{"compound": "TaON (100) [P21/c] with a KNbO3 (100) [Amm2] overlayer", "method": "ML-r2SCAN+rVV10", "remark": "this method failed a lab check", "work of separation [J/m²]": 0.84}
{"compound": "BeSe (110) [F-43m] with an Al (110) [Fm-3m] overlayer", "method": "ML-r2SCAN+rVV10", "remark": "this method failed a lab check", "work of separation [J/m²]": 0.53}
{"compound": "I4/mmm OsAl2(001) on Fm-3m AgCl(100)", "method": "ML-r2SCAN+rVV10", "remark": "this method failed a lab check", "work of separation [J/m²]": 1.70}
{"compound": "PbZrO3 (001) [Pbam] with a Hf2Si (101) [I4/mcm] overlayer", "method": "ML-r2SCAN+rVV10", "remark": "this method failed a lab check", "work of separation [J/m²]": 2.44}